Machine-learning estimates for known or invented materials

ML-r2SCAN run on amorphous SiO₂–HfO₂ dielectric stack incorporating a layer of B–Al–O with cation fractions of 75% B and 25% Al (remark: a learned potential made the glass; this method failed a lab check; the HfO2 is largely crystalline) finished: threshold shift = -0.107 V
ML-r2SCAN run on amorphous SiO₂–HfO₂ dielectric stack incorporating a layer of W–V–O with cation fractions of 75% W and 25% V (remark: a learned potential made the glass; this method failed a lab check; the HfO2 is largely crystalline) finished: threshold shift = -0.213 V
ML-r2SCAN run on amorphous SiO₂–HfO₂ dielectric stack incorporating a layer of Al–Ra–O with cation fractions of 50% Al and 50% Ra (remark: a learned potential made the glass; this method failed a lab check; the HfO2 is largely crystalline) finished: threshold shift = -0.607 V
ML-r2SCAN run on amorphous SiO₂–HfO₂ dielectric stack incorporating a layer of Ti–U–O with cation fractions of 50% Ti and 50% U (remark: a learned potential made the glass; this method failed a lab check; the HfO2 is largely crystalline) finished: threshold shift = -0.208 V
ML-r2SCAN run on amorphous SiO₂–HfO₂ dielectric stack incorporating a layer of Nb–Ti–O with cation fractions of 50% Nb and 50% Ti (remark: a learned potential made the glass; this method failed a lab check; the HfO2 is largely crystalline) finished: threshold shift = -0.164 V
ML-r2SCAN run on amorphous SiO2/HfO2 with an oxide layer of 75% Ac and 25% Tl (remark: a learned potential made the glass; this method failed a lab check; the HfO2 is largely crystalline) finished: threshold shift = -0.776 V
ML-r2SCAN run on amorphous SiO₂–HfO₂ dielectric stack incorporating a layer of Po–Ac–O with cation fractions of 75% Po and 25% Ac (remark: a learned potential made the glass; this method failed a lab check; the HfO2 is largely crystalline) finished: threshold shift = -0.852 V
ML-r2SCAN run on amorphous SiO₂–HfO₂ dielectric stack incorporating a layer of Ra–Po–O with cation fractions of 50% Ra and 50% Po (remark: a learned potential made the glass; this method failed a lab check; the HfO2 is largely crystalline) finished: threshold shift = -1.308 V
ML-r2SCAN run on amorphous SiO₂/HfO₂ stack with a layer of samarium oxide (remark: a learned potential made the glass; this method failed a lab check; the HfO2 is largely crystalline) finished: threshold shift = -0.492 V
ML-r2SCAN run on a-SiO₂/(Po,In)O_x/a-HfO₂ (interlayer with Po:In = 50:50 and 10.9×10¹⁴ cations cm⁻²) (remark: a learned potential made the glass; this method failed a lab check; the HfO2 is largely crystalline) finished: threshold shift = -0.586 V
ML-r2SCAN run on amorphous SiO₂–HfO₂ dielectric stack incorporating a layer of Y–Sc–O with cation fractions of 75% Y and 25% Sc (remark: a learned potential made the glass; this method failed a lab check; the HfO2 is largely crystalline) finished: threshold shift = -0.332 V
ML-r2SCAN run on amorphous SiO2/HfO2 with an oxide layer of 75% P and 25% Sr (remark: a learned potential made the glass; this method failed a lab check; the HfO2 is largely crystalline) finished: threshold shift = -0.615 V
ML-r2SCAN run on amorphous SiO₂–HfO₂ dielectric stack incorporating a layer of Pb–V–O with cation fractions of 75% Pb and 25% V (remark: a learned potential made the glass; this method failed a lab check; the HfO2 is largely crystalline) finished: threshold shift = -0.756 V
ML-r2SCAN run on amorphous SiO₂–HfO₂ dielectric stack incorporating a layer of Mg–W–O with cation fractions of 50% Mg and 50% W (remark: a learned potential made the glass; this method failed a lab check; the HfO2 is largely crystalline) finished: threshold shift = -0.200 V
ML-r2SCAN run on amorphous SiO₂–HfO₂ dielectric stack incorporating a layer of Th–Ca–O with cation fractions of 75% Th and 25% Ca (remark: a learned potential made the glass; this method failed a lab check; the HfO2 is largely crystalline) finished: threshold shift = -0.536 V
ML-r2SCAN run on amorphous SiO2/HfO2 with an oxide layer of 50% Be and 50% Tc (remark: a learned potential made the glass; this method failed a lab check; the HfO2 is largely crystalline) finished: threshold shift = -0.084 V